MoGe2As6 (space group P-1) by ML-HSE06 → predicted E_g 0.29 eV
orthorhombic Sn2Lu5YO12 (space group Fdd2) by ML-DD-r²SCANH → predicted E_g 4.01 eV
tetragonal WMn2CdN4 (space group I-42m) by ML-HSE06 → predicted E_g 2.13 eV
monoclinic Ti6PdMgS12 (space group C2/m) by ML-HSE06 → predicted E_g 0.00 eV
HfZrSn2O8 (space group I-4m2) by ML-GW (G₀W₀@r²SCAN) → predicted E_g 4.97 eV
monoclinic InLi5Se4 (space group C2/m) by ML-HSE06 → predicted E_g 2.34 eV
MgBe2Te3 (space group Pmmm) by an ML model of an optimally tuned hybrid with spin-orbit coupling → predicted E_g 2.83 eV
C4H3NaN2O (space group P21/c) by ML-HSE06 → predicted E_g 4.27 eV
monoclinic Sn3Ra4Ba2S12 (space group C2/c) by ML-HSE06 → predicted E_g 3.32 eV
tetragonal La6Ca2SrO12 (space group I4/mcm) by ML-DD-r²SCANH with spin-orbit coupling → predicted E_g 5.32 eV
GaSnTaO6 (space group P2/c) by ML-DD-r²SCANH with spin-orbit coupling → predicted E_g 5.53 eV
Na2Si3O7·H2O (space group P21/c) by ML-HSE06 → predicted E_g 6.67 eV
scheelite-type samarium orthovanadate by ML-G0W0 with spin-orbit coupling (remark: 4f levels left out) → predicted E_g 4.90 eV
HfZrTiO6 (space group P21) by ML-HSE06 → predicted E_g 4.80 eV
monoclinic Sn5SrTe6 (space group C2/m) by ML-HSE06 → predicted E_g 0.68 eV
Be12InBi3Mo3O27 (space group R-3) by ML-DD-RSH-CAM with spin-orbit coupling → predicted E_g 4.39 eV